Estimates from a network trained on simulations (not calculations)

## BaSO4 (Pnma)
ML-r2SCAN results
electronic permittivity by r2SCAN: 2.72

## monoclinic Tl₄BaTe₇ (C2)
ML-HSE06 results
electronic permittivity: 12.9

## Sr5Ag2As2PbO14 (P63/mcm)
ML-HSE06 results
electronic permittivity: 4.26

## cubic IrAsSe (P2₁3)
ML-r2SCAN results
electronic permittivity by r2SCAN: 15.1

## monoclinic InNb₃O₉ (P2₁)
ML-HSE06 results
electronic permittivity: 4.82

## monoclinic Ti₇AlCrO₁₇ (C2/m)
ML-r²SCAN+U+rVV10 and HSE06 results
electronic permittivity: 5.00

## orthorhombic InAl₂P₃ (Cmc2₁)
ML-HSEsol results
electronic permittivity: 7.91

## hexagonal Ca₄OCl₆ (P6₃mc)
ML-r2SCAN results
electronic permittivity: 3.13

## rhombohedral BaTaVO₆ (R3)
ML-r²SCANh results
electronic permittivity: 4.19

## hexagonal SrIn₄S₇ (P6₃/mmc)
ML-r²SCAN and r²SCAN+rVV10 results
electronic permittivity: 5.93

## tetragonal Sr₄Sb₂O (I4/mmm)
ML-HSE06 results
electronic permittivity: 7.14

## orthorhombic SnS (Pca2₁)
ML-HSE06 results
electronic permittivity: 10.9